Properties predicted by machine learning for possibly hypothetical materials (not first-principles results):

[ML-HSE] Cr2UO6 (P-31m, trigonal): electronic polarisability = 14.9 Å³ per formula unit
[ML-r²SCAN] NbMn6Pd (Amm2, orthorhombic): magnetisation = 0.069 T